Surrogate-model predictions

With estimated r²SCAN+rVV10, we obtain for rhombohedral LiPb(01-12) with a tetragonal Nb5Te4(110) overlayer a work of separation per unit area of 0.59 J/m2. Calculations on rhombohedral LaCuO3(11-20) with a cubic HgPo(110) overlayer with estimated r²SCAN+rVV10 yield a work of separation per unit area of 1.3 J/m2. With estimated r²SCAN+rVV10, we obtain for Al(001) on TiO2-ended SrTiO3(001) (cubic perovskite structure) (remark: this method failed a lab check: a work of adhesion's change between two substrates) an interface separation energy of 1.19 J/m2. Calculations on monoclinic Ga2Se3(010) with an orthorhombic Ti6Ge5(010) overlayer with estimated r²SCAN+rVV10 (remark: this method failed a lab check: work of separation) yield a work of separation per unit area of 1.28 J/m2. With estimated r²SCAN+rVV10, we obtain for hexagonal WS2(0001) with a cubic BaNbO3(111) overlayer (remark: this method failed a lab check: work of separation) a work of separation per unit area of 1.41 J/m2. With estimated r²SCAN+rVV10, we obtain for orthorhombic YCrO3(001) with a cubic CaF2(110) overlayer a work of separation per unit area of 1.35 J/m2. With estimated r²SCAN+rVV10, we obtain for tetragonal V8N(100) with a cubic TaN(100) overlayer a work of separation per unit area of 4.24 J/m2. Calculations on cubic LiBr(110) with a cubic ZrN(100) overlayer with estimated r²SCAN+rVV10 (remark: this method failed a lab check: work of separation) yield a work of separation per unit area of 0.58 J/m2.